Hf5Ce7O24 in P2, no. 3 by ML-r2SCAN => estimated band gap 1.96 eV